Task: estimate the ML-r²SCAN+rVV10 result for amorphous Fe65Si9H26 (at.%, 2.470 g/cc) (remark: a learned potential made the glass).
Answer: per-atom formation energy 0.2 eV/atom

Task: estimate the ML-r²SCAN+rVV10 with HSE06 band edges result for the tetragonal NbTe4 (111)/orthorhombic FeP2 (001) contact (remark: this method failed a lab check).
Answer: n-type Schottky barrier height 0.8 eV

Q: What does ML-DFT (r2SCAN) give for GaSn2TaO6 (R3) (remark: without LO-TO splitting)?
A: The highest phonon wavenumber at q = 0 (without LO–TO splitting) is 771 1/cm.

Q: What does ML-r²SCAN+rVV10 give for Sc2Te4W2Se3 (P21/c)?
A: The ΔH_f is -0.9 eV/atom.

Task: estimate the ML-HSE06 + spin-orbit coupling result for the junction between In0.1875Al0.0625Ga0.75As and Si0.09375Ge0.90625, strained to GaAs (110) (remark: this method failed a lab check).
Answer: valence-band offset (In0.1875Al0.0625Ga0.75As minus Si0.09375Ge0.90625) -0.5 eV

Task: estimate the ML-DFT (r2SCAN) result for Cr5Ge3C (21-30) (P63/mcm).
Answer: E_vac − E_F 4.8 eV

Task: estimate the ML-r²SCAN+rVV10 result for AuIrSr6 (10-1) (C2/m).
Answer: E_vac − E_F 2.6 eV

Q: What does ML-HSE06+D3 give for potassium hexafluorobromate (KBrF6) (R-3)?
A: The predicted band gap E_g is 5.2 eV.

Q: What does ML-r²SCAN with HSE06's shift give for amorphous Y42Ta32Zr26 oxide (remark: a learned potential made the glass; this method failed a lab check)?
A: The predicted Tauc bandgap E_g is 5.0 eV.

Task: estimate the ML-r²SCAN+rVV10 result for Ga4Nb3Ge4As (R-3) (remark: without LO-TO splitting).
Answer: highest phonon wavenumber at q = 0 (without LO–TO splitting) 276 1/cm

Task: estimate the ML-DFT (r2SCAN) result for the Ir–P exchange defect in PdIrLaP2 (P4/nmm) (charge: 0).
Answer: formation energy of a pair of neighbouring anti-site defects 2.2 eV

Task: estimate the ML-DFT (r2SCAN) result for the Ag–Pd exchange defect in Ag3Pd (Pm-3m) (charge: 0).
Answer: formation energy of a pair of neighbouring anti-site defects 0.1 eV

Q: What does ML-r²SCAN+rVV10 give for P5H4 (P1)?
A: The ΔH_f is 0.0 eV/atom.

Q: What does ML-r²SCAN+rVV10 give for NaSc6Bi3 (P4mm) (remark: without LO-TO splitting)?
A: The highest phonon wavenumber at q = 0 (without LO–TO splitting) is 246 1/cm.

Q: What does ML-r²SCAN, quasi-harmonic to first order give for CsRbTiTe3 (C2/m)?
A: The r²SCAN orientation-averaged coefficient of linear thermal expansion at 300 K is 27 ppm/K.

Task: estimate the ML-DFT (r2SCAN) result for Hf3P (101) (I-4).
Answer: surface formation energy 2.1 J m-2

Q: What does ML-DFT (r2SCAN) give for a dilute Te dopant in manganese metal (Mn) (Pm-3n)?
A: The enthalpy of solution from the pure element is 0.4 eV.

Task: estimate the ML-r²SCAN+rVV10 result for CrNi2Nb (P4/mmm).
Answer: B_0 200 GPa

Q: What does ML-r²SCAN on a learned potential's paths give for B migration by the interstitial mechanism in BaRh2B2 (I4/mmm) (path: the easiest)?
A: The migration barrier E_m is 2.1 eV.

Q: What does ML-r²SCAN+rVV10 give for Gd4Si2Br3Cl (Cm)?
A: The hole effective mass is 1.0 m₀.

Q: What does ML-DFT (r2SCAN) give for the Sc3Mo/a-HfSiO4 interface (remark: a learned potential made the glass)?
A: The unrelaxed interfacial separation energy per unit area is 3.3 J m-2.

Task: estimate the ML-r²SCAN+U+rVV10 result for the (20-1) surface of Y2Pd2O7 (C2/c).
Answer: ionisation energy 5.9 eV

Task: estimate the ML-r²SCAN+rVV10 result for amorphous Li0.9Hf0.1O0.57N0.05 (remark: a learned potential made the glass).
Answer: modulus of elasticity in tension 81 GPa

Q: What does ML-r²SCAN+U and HSE06 give for Fe7Sb10O18Cl8 (P-1)?
A: The optical permittivity ε_opt is 4.1.

Task: estimate the ML model of a dielectric-dependent hybrid + spin-orbit coupling result for the junction between La0.5Y0.5Al0.25Sc0.75O3 and BiInO3, strained to SrHf0.5Ti0.5O3 (001) (remark: this method failed a lab check).
Answer: valence-band offset (La0.5Y0.5Al0.25Sc0.75O3 minus BiInO3) -0.9 eV

Task: estimate the ML-r²SCAN+rVV10 result for I2O2Te (10-10) (P63/mmc).
Answer: surface formation energy 0.2 J m-2

Task: estimate the ML-DFT (r2SCAN) result for amorphous Si92Fe8 oxynitride with 79% N (remark: a learned potential made the glass).
Answer: static dielectric constant 8

Q: What does ML-r²SCAN with HSE06 band edges give for Si (100) covered by Ta2Co, with Mg segregated at the interface (remark: this method failed a lab check)?
A: The n-type Schottky barrier height is 0.5 eV.

Q: What does ML-r²SCAN+rVV10 give for Lu2PbTe4 (001) (P2/m) (from the bulk band edges)?
A: The ionisation energy is 4.1 eV.

Q: What does ML-hybrid DFT (HSE06) give for Nb2S3O10 (C2/c)?
A: The predicted band gap E_g is 1.8 eV.

Task: estimate the ML-DFT (r2SCAN) result for RhGaZnO4 (Imma) (at a temperature of 300 K).
Answer: phonon thermal conductivity of the isotopically pure crystal 35 W/(m K)

Task: estimate the ML-r²SCAN+rVV10 with HSE06 band edges result for an Al (111) coating on Cu2O (111) (cuprite type).
Answer: n-type Schottky barrier height 0.8 eV